Properties predicted by machine learning for possibly hypothetical materials (not simulated directly)

ML-PBE0 gives CaZr(BO3)2 (R-3) (remark: without LO-TO splitting) a top optical phonon of 1250 cm⁻¹.
ML-r²SCAN predicts that amorphous bismuth zirconium oxide (Zr/(Bi+Zr) = 0.35) (remark: a learned potential made the glass) has a static dielectric constant of 25.4.